Surrogate-model predictions

ML-predicted HSE06 gives As on Hf's site next to P on Zr's site in Hf0.5Zr0.5O2 in hafnia's polar orthorhombic form, with Hf and Zr in alternate (001) planes an energy lowering upon pairing, As_Hf(+1) + P_Zr(+1) → As_Hf–P_Zr(+2) of 0.63 eV.